Li3Sm3SnPdS10 (space group P21/c) | ML-r2SCAN+rVV10 | valence-band hole effective mass: 1.38 m_e
CsCrGeTe3 (space group No. 5), Te vacancy defect, at the allowed chemical potentials that minimize its formation energy | ML-r2SCAN+rVV10 with HSE06 band edges (remark: further charges may be stable) | defect formation energy at mid-gap: 1.46 eV
Y (space group No. 139), isolated Cr solute atom | ML-r²SCAN | heat of solution ΔH_sol from the pure element: 0.76 eV
La2Zn3Cl12 (space group C2/c), (30-2) surface | ML-r2SCAN+U+rVV10 | E_surf: 0.30 J/m²